# ML estimates for possibly hypothetical materials

## Zn2TeS (Cm), neutral sulfur vacancy (V_S), S-rich
ML-r2SCAN+rVV10 results
ΔEf: 3.89 eV

## RbAgRuCl6 (C2), neutral silver vacancy (V_Ag), Ag-rich
ML-r2SCAN+rVV10 results
ΔEf: 1.20 eV

## In8AsP7 (Pm), neutral In vacancy, In-rich
ML-r2SCAN meta-GGA results
ΔEf: 4.29 eV

## Ba8Sr12Ga5Sb5O40 (P-1), neutral antimony vacancy (V_Sb), Sb-rich
ML-r2SCAN meta-GGA results
ΔEf: 9.86 eV